Learned estimates of DFT results for known or invented materials.

At the ML-r2SCAN+rVV10 level, glassy Si$_{0.58}$Al$_{0.28}$B$_{0.1}$Ba$_{0.04}$O$_{1.77}$ (remark: a learned potential made the glass) shows a formation energy of -3.00 eV/atom.
According to ML-r2SCAN+rVV10, glassy Si$_{0.48}$Nb$_{0.4}$Mg$_{0.12}$O$_{2.08}$ (remark: a learned potential made the glass) has a formation energy of -2.90 eV/atom.
According to ML-r2SCAN+rVV10, glassy Si$_{0.57}$Ba$_{0.28}$Al$_{0.15}$O$_{1.65}$ (remark: a learned potential made the glass) has a formation energy of -3.16 eV/atom.
At the ML-r2SCAN+rVV10 level, glassy Al$_{0.35}$In$_{0.27}$Si$_{0.22}$W$_{0.16}$O$_{1.85}$ (remark: a learned potential made the glass) shows a formation energy of -2.59 eV/atom.
According to ML-r2SCAN+rVV10, glassy Te-Se (40 at.% Se, balance Te) (remark: a learned potential made the glass) has a formation energy of 0.11 eV/atom.
At the ML-r2SCAN+rVV10 level, glassy Sb$_{0.51}$Se$_{0.38}$Ge$_{0.11}$ (remark: a learned potential made the glass) shows a formation energy of -0.05 eV/atom.
At the ML-r2SCAN+rVV10 level, glassy Zr$_{0.49}$Ta$_{0.36}$Ti$_{0.15}$O$_{2.18}$ (remark: a learned potential made the glass) shows a formation energy of -3.37 eV/atom.
According to ML-r2SCAN+rVV10, amorphous Si50Al48Zr2 oxide (remark: a learned potential made the glass) has a formation energy of -3.06 eV/atom.
At the ML-r2SCAN+rVV10 level, glassy Hf$_{0.47}$Ge$_{0.37}$S$_{0.16}$ (remark: a learned potential made the glass) shows a formation energy of -0.73 eV/atom.
According to ML-r2SCAN meta-GGA, melt-quenched amorphous Fe$_{0.53}$Cu$_{0.21}$Si$_{0.15}$B$_{0.11}$ (remark: a learned potential made the glass) has a formation energy of 0.02 eV/atom.
According to ML-r2SCAN meta-GGA, melt-quenched amorphous W-Mo-Zr (30 at.% Mo and 10 at.% Zr, balance W) (remark: a learned potential made the glass) has a formation energy of 0.37 eV/atom.
According to ML-r2SCAN+rVV10, amorphous Al68Y15Ni9Si8 oxide (remark: a learned potential made the glass) has a formation energy of -3.22 eV/atom.
At the ML-r2SCAN+rVV10 level, glassy hafnium aluminum niobium oxynitride (Al/(Hf+Al+Nb) = 0.13, Nb/(Hf+Al+Nb) = 0.13, N/(N+O) = 0.05) (remark: a learned potential made the glass) shows a formation energy of -3.44 eV/atom.
According to ML-r2SCAN+rVV10, glassy Ta$_{0.96}$Te$_{0.04}$O$_{2.48}$ (remark: a learned potential made the glass) has a formation energy of -2.96 eV/atom.
At the ML-r2SCAN+rVV10 level, glassy Se$_{0.6}$S$_{0.28}$Hf$_{0.12}$ (remark: a learned potential made the glass) shows a formation energy of -0.30 eV/atom.
According to ML-r2SCAN+rVV10, glassy Te$_{0.86}$Ga$_{0.08}$Ge$_{0.06}$ (remark: a learned potential made the glass) has a formation energy of 0.03 eV/atom.
At the ML-r2SCAN+rVV10 level, amorphous B55Hf45 oxide (remark: a learned potential made the glass) shows a formation energy of -3.12 eV/atom.
At the ML-r2SCAN+rVV10 level, amorphous Si54Al31N15 oxide (remark: a learned potential made the glass) shows a formation energy of -2.85 eV/atom.
According to ML-r2SCAN+rVV10, glassy Al$_{0.56}$B$_{0.23}$Si$_{0.21}$O$_{1.6}$ (remark: a learned potential made the glass) has a formation energy of -2.98 eV/atom.
At the ML-r2SCAN+rVV10 level, glassy boron silicon oxynitride (Si/(B+Si) = 0.22, N/(N+O) = 0.28) (remark: a learned potential made the glass) shows a formation energy of -2.10 eV/atom.
At the ML-r2SCAN+rVV10 level, glassy Al$_{0.42}$Ta$_{0.31}$Ti$_{0.27}$O$_{1.94}$ (remark: a learned potential made the glass) shows a formation energy of -3.16 eV/atom.
According to ML-r2SCAN+rVV10, glassy Si$_{0.62}$Al$_{0.26}$B$_{0.12}$O$_{1.81}$ (remark: a learned potential made the glass) has a formation energy of -2.95 eV/atom.
At the ML-r2SCAN+rVV10 level, glassy Ta$_{0.54}$Zn$_{0.46}$O$_{1.81}$ (remark: a learned potential made the glass) shows a formation energy of -2.57 eV/atom.
According to ML-r2SCAN+rVV10, glassy Zn$_{0.6}$Ge$_{0.2}$W$_{0.11}$In$_{0.09}$O$_{1.47}$ (remark: a learned potential made the glass) has a formation energy of -1.76 eV/atom.